Approximate values from a learned model for materials that may not exist (not calculations):

According to ML-r²SCAN, Sc2Zn3B2O8 (R3m) has an electronic permittivity of 3.97.

According to ML-PBEsol+U, RbLuCoO3 (Cmcm) has an electronic permittivity of 3.98.

At the ML-HSE level, LaMoO3N (P2_1, no. 4) shows an electronic permittivity of 4.92.

At the ML-r²SCAN level, Ba4Al6O12Te (I-43m, no. 217) shows an electronic permittivity of 3.17.

At the ML-r²SCAN and r²SCAN+rVV10 level, Rb2GdScO4 (P2/m, no. 10) shows an electronic permittivity of 3.73.

At the ML-r²SCANh level, beta-FeSi2 shows an electronic permittivity of 18.6.

At the ML-r²SCAN level, K2BiTi2NbO9 (Pmm2, no. 25) shows an electronic permittivity by r2SCAN of 5.08.

According to ML-HSE, In2FeF9 (P321, no. 150) has an electronic permittivity of 2.19.

According to ML-PBEsol+U, CoNiO2 (C2/m, no. 12) has an electronic permittivity of 6.72.

According to ML-r²SCAN and r²SCAN+rVV10, CdC5ONH5Cl2 (C2/c, no. 15) has an electronic permittivity of 3.07.

At the ML-r²SCAN level, Mn4As2O9 (Pbam) shows an electronic permittivity of 3.85.

At the ML-HSEsol level, CaScN2 (P4/nmm) shows an electronic permittivity of 6.25.